Machine-learning estimates, not calculations

{"compound": "BAs", "space_group": "F-43m", "system": "Ca on the B site paired with a B vacancy, q = +2, zinc-blende", "method": "ML-predicted HSE06", "migration energy [eV]": 3.53}
{"compound": "GaSb", "system": "Ta(Ga) diffusing via V(Ga) in the -2 charge state, zinc-blende", "method": "estimated r2SCAN", "long-range migration barrier [eV]": 1.93}
{"compound": "SiC", "system": "vacancy-mediated F_Si (V_Si partner) in the +1 charge state, 3C", "method": "estimated r2SCAN", "migration barrier [eV]": 6.08}
{"compound": "ZrO2", "system": "Pd interstitial, q = +1, tetragonal", "method": "estimated r2SCAN", "diffusion barrier [eV]": 1.73}
{"compound": "ZnS", "system": "interstitial Sb atoms in the +3 charge state, zinc-blende", "method": "ML-r2SCAN", "migration barrier [eV]": 1.27}
{"compound": "Si", "space_group": "Fd-3m", "system": "Se interstitial in charge state 0, diamond-cubic", "method": "estimated HSE06", "rate-limiting migration barrier [eV]": 1.52}